Task: estimate the ML-HSE06 with spin–orbit coupling result for In0.25Al0.75As/Al0.4375Ga0.5625As0.5Sb0.5, coherently strained to (110)-oriented InP (remark: this method failed a lab check).
Answer: ΔEv (In0.25Al0.75As relative to Al0.4375Ga0.5625As0.5Sb0.5) -0.55 eV

Q: What does ML-HSE06 with spin–orbit coupling give for InAs0.375P0.625/Hg0.5Cd0.5S0.6875Se0.3125 on InP(001) (remark: this method failed a lab check)?
A: The ΔEv (InAs0.375P0.625 relative to Hg0.5Cd0.5S0.6875Se0.3125) is 0.48 eV.

Task: estimate the ML-HSE06 with spin–orbit coupling result for GaP/Zn0.625Cd0.375S, coherently strained to (001)-oriented AlAs (remark: this method failed a lab check).
Answer: ΔEv (GaP relative to Zn0.625Cd0.375S) 1.09 eV

Q: What does ML-HSE06 with spin–orbit coupling give for Si0.125Ge0.875/In0.5Ga0.5As0.75P0.25, coherently strained to (001)-oriented Ge (remark: this method failed a lab check)?
A: The ΔEv (Si0.125Ge0.875 relative to In0.5Ga0.5As0.75P0.25) is 0.42 eV.

Q: What does ML-HSE06 with spin–orbit coupling give for Zn0.25Cd0.75Se/AlAs0.875P0.125, coherently strained to (110)-oriented GaAs (remark: this method failed a lab check)?
A: The ΔEv (Zn0.25Cd0.75Se relative to AlAs0.875P0.125) is -0.15 eV.

Q: What does ML-HSE06 with spin–orbit coupling give for Al0.75Ga0.25Sb/Hg0.125Zn0.25Cd0.3125Mg0.3125Se, coherently strained to (001)-oriented InP (remark: this method failed a lab check)?
A: The ΔEv (Al0.75Ga0.25Sb relative to Hg0.125Zn0.25Cd0.3125Mg0.3125Se) is 1.59 eV.

Q: What does ML-HSE06 with spin–orbit coupling give for Al0.0625Ga0.9375P/In0.3125Al0.6875As, coherently strained to (001)-oriented InP (remark: this method failed a lab check)?
A: The ΔEv (Al0.0625Ga0.9375P relative to In0.3125Al0.6875As) is 0.24 eV.

Q: What does ML-HSE06 with spin–orbit coupling give for In0.9375Al0.0625As0.875Sb0.125/AlSb, coherently strained to (110)-oriented GaSb (remark: this method failed a lab check)?
A: The ΔEv (In0.9375Al0.0625As0.875Sb0.125 relative to AlSb) is -0.13 eV.

Q: What does ML-HSE06 with spin–orbit coupling give for Si/Si0.71875Ge0.15625Sn0.125, coherently strained to (001)-oriented InP (remark: this method failed a lab check)?
A: The ΔEv (Si relative to Si0.71875Ge0.15625Sn0.125) is -0.15 eV.

Q: What does ML-HSE06 with spin–orbit coupling give for In0.25Al0.3125Ga0.4375As0.6875Sb0.3125/InP, coherently strained to (001)-oriented InP (remark: this method failed a lab check)?
A: The ΔEv (In0.25Al0.3125Ga0.4375As0.6875Sb0.3125 relative to InP) is 0.63 eV.

Q: What does ML-HSE06 with spin–orbit coupling give for CdTe/Hg0.375Cd0.625S0.3125Te0.6875 on CdTe(001) (remark: this method failed a lab check)?
A: The ΔEv (CdTe relative to Hg0.375Cd0.625S0.3125Te0.6875) is -0.10 eV.

Task: estimate the ML-HSE06 with spin–orbit coupling result for InAs0.8125P0.1875/In0.75Al0.25As, coherently strained to (001)-oriented InP (remark: this method failed a lab check).
Answer: ΔEv (InAs0.8125P0.1875 relative to In0.75Al0.25As) 0.11 eV

Q: What does ML-HSE06 with spin–orbit coupling give for Al0.875Ga0.125As0.0625Sb0.9375/Al0.5625Ga0.4375As0.125Sb0.875, coherently strained to (001)-oriented GaSb (remark: this method failed a lab check)?
A: The ΔEv (Al0.875Ga0.125As0.0625Sb0.9375 relative to Al0.5625Ga0.4375As0.125Sb0.875) is -0.12 eV.

Task: estimate the ML-HSE06 with spin–orbit coupling result for GaAs0.625Sb0.375/Zn0.4375Cd0.3125Mg0.25Se, coherently strained to (001)-oriented Al0.5625Ga0.4375Sb (remark: this method failed a lab check).
Answer: ΔEv (GaAs0.625Sb0.375 relative to Zn0.4375Cd0.3125Mg0.25Se) 1.33 eV

Task: estimate the ML-HSE06 with spin–orbit coupling result for In0.125Ga0.875As0.1875Sb0.8125/Al0.75Ga0.25As0.375P0.625, coherently strained to (001)-oriented InP (remark: this method failed a lab check).
Answer: ΔEv (In0.125Ga0.875As0.1875Sb0.8125 relative to Al0.75Ga0.25As0.375P0.625) 1.14 eV

Q: What does ML-HSE06 with spin–orbit coupling give for In0.75Ga0.25As0.3125P0.6875/MgS, coherently strained to (001)-oriented CdTe (remark: this method failed a lab check)?
A: The ΔEv (In0.75Ga0.25As0.3125P0.6875 relative to MgS) is 1.77 eV.